{"compound": "As₄Cd₂SiSn", "space_group": "I4̄, #82", "system": "T/K = 300", "method": "ML-DFT-r2SCAN", "anharmonic linewidth/frequency (heat-capacity-weighted, %)": 1.2}
{"compound": "CoSi(111) [P2₁3]/HfO₂(100) [P4₂/nmc] interface", "method": "ML-r²SCAN+rVV10", "shortest interatomic distance across the interface [Å]": 1.7}
{"compound": "Ac₁₆Ca₇CuO₃₂", "space_group": "C2, #5", "method": "ML-r²SCAN+U shifted to the HSE06 gap", "RI (long-wavelength limit)": 1.9}
{"compound": "Al2CrCo6Ni3", "space_group": "R3m", "method": "ML-DFT-r2SCAN", "atomic volume [Å3/atom]": 11}
{"compound": "BiSbO3", "space_group": "Pnnm", "method": "ML-r²SCAN+rVV10", "universal anisotropy factor AU": 5}
{"compound": "O₇SiTa₂", "space_group": "Cccm, #66", "system": "T/K = 300", "method": "ML-r²SCAN+rVV10", "constant-volume heat capacity [MJ/(m³ K)]": 2.4}
{"compound": "Mo₂O₉Zn₃", "space_group": "P2₁/m, #11", "method": "ML-r²SCAN shifted to the HSE06 gap", "E_onset (direct absorption, α = 1/μm) [eV]": 4.8}
{"compound": "Ir₂Ni₄Sb", "space_group": "R3̄m, #166", "method": "ML-DFT-r2SCAN", "R(450 nm) [%]": 58}